Machine-learning estimates, not calculations

| compound | theory | remark | work of separation [J/m²] |
|---|---|---|---|
| film of cubic LaSb(100) on NaCl-type TbAs(100) | ML-predicted r2SCAN+rVV10 | - | 0.95 |
| film of tetragonal WSi2(110) on cubic GaAs(111)B | ML-predicted r2SCAN+rVV10 | this method failed a lab check: work of separation | 1.74 |
| film of cubic TiW(100) [bcc (100)] on hexagonal SrPd5(10-10) | ML-predicted r2SCAN+rVV10 | - | 4.76 |
| film of tetragonal Ti5Se4(100) on body-centered cubic Li(110) | ML-predicted r2SCAN+rVV10 | - | 1.07 |
| film of hexagonal La(0001) on rhombohedral Ba3As2O8(0001) | ML-predicted r2SCAN+rVV10 | this method failed a lab check: work of separation | 0.67 |
| R-3m MoB2(10-14) on Pmmn CrSBr(001) | ML-predicted r2SCAN+rVV10 | this method failed a lab check: work of separation | 0.41 |
| film of trigonal Sm2O2Se(01-11) on NaCl-type LiH(100) | ML-predicted r2SCAN+rVV10 | - | 0.47 |
| film of SiO2(100) [P4_12_12] on t-ZrO2(100) | ML-predicted r2SCAN+rVV10 | - | 2.75 |
| film of cation-ordered rock-salt Li3NbO4(100) on tetragonal BiOF(001) | ML-predicted r2SCAN+rVV10 | - | 0.58 |
| film of hexagonal ScB2(11-20) on tetragonal BaS3(100) | ML-predicted r2SCAN+rVV10 | this method failed a lab check: work of separation | 2.56 |
| film of cubic AuZn(111) on cubic Co2MnSi(111) | ML-predicted r2SCAN+rVV10 | - | 3.31 |
| film of rhombohedral Ni3Se2(10-11) on tetragonal TiAlN2(110) [rock salt (100)] | ML-predicted r2SCAN+rVV10 | - | 1.41 |